We used a machine-learned model to estimate what the named method would give for every value below; these are not calculations or measurements. Some random noise has been added.

Density functional theory with ML-estimated HSE puts the pairing energy (positive = bound) for neutral pair from neutral constituents for Bi on Ge's site next to interstitial B in zinc-blende SiGe (F-43m, an ordered alloy) at 0.7 eV.
For a layer of Ag(111) on a substrate of TiSi-ended Ti5Si3(10-11) (Mn5Si3 structure) with F at a dose of 1.2e15 cm^-2 sandwiched between them (remark: not checked against measurements), the relaxed work of adhesion expected from ML-estimated r²SCAN is 0.02 J/m².
[ML-estimated r²SCAN] The interfacial segregation energy (energy at the preferred interface site, taking the semiconductor interior as zero) for W at an interstitial site placed at the Rh2Sb-on-Si(001) interface (remark: an idealized interface) is -2.0 eV.
For reference, the ML-estimated r²SCAN interfacial work of separation for Pd2Si(11-21) (Fe2P structure) coated with Os(0001), with a sheet density of 5.6e14 N atoms per cm² at the boundary (remark: not checked against measurements) is about 1.7 J/m².
ML-estimated r2SCAN+rVV10 predicts the film-substrate work of separation (including relaxation, with the impurity remaining on the surface where it is more stable) for La(001) on B-ended TiB2(0001) (aluminium diboride structure) with 1/4 ML of F where the two meet (remark: this method has passed no lab check, and failed one on pairs that react) to be 4.33 J/m².
The table lists the ML-estimated HSE binding energy for neutral pair from neutral constituents (positive means attraction) for the complex formed by a Pd interstitial defect and a F-on-O substitution in ferroelectric orthorhombic HfO₂ as about 0.83 eV.
For Zn on Si's site next to interstitial Sc in zinc-blende SiGe (F-43m, an ordered alloy), the binding energy (positive if they attract) (between neutral defects) expected from ML-estimated HSE is about 2.3 eV.
With ML-estimated HSE, the binding energy Eb (neutral pair from neutral constituents, > 0 is attractive) for the Ba-As pair (Ba_Si–As_Si) in zinc blende Si0.5Ge0.5 (ordered alloy phase) is about 1.4 eV.
For reference, the ML-estimated HSE binding energy (positive if they attract) (between neutral defects) for a defect pair of an aluminum interstitial and a gold interstitial (Al$_{i}$–Au$_{i}$) in germanium is 1.3 eV.
The ML-estimated r²SCAN value of the dopant segregation energy for LaGa2 (relaxed from COD 8101139) on Si(001) with substitutional Mg on the Si site at the interface (remark: an idealized interface) is -3.00 eV.
For interstitial Na next to interstitial Cr in beta-Ga2O3, ML-estimated HSE gives the E_bind (positive = bound) for neutral pair from neutral constituents as about 0.60 eV.
For a system consisting of the 1NN complex of the Y_Mo substitutional defect with Ni at a site normally held by Mo in ML MoSe2 (remark: all defects neutral), the ML-estimated HSE pair binding energy is 0.76 eV.
The E_b for neutral pair from neutral constituents (positive means attraction) obtained with ML-estimated HSE for Ga on Ge's site next to interstitial Ru in diamond-cubic Ge (Fd-3m) is 1.0 eV.
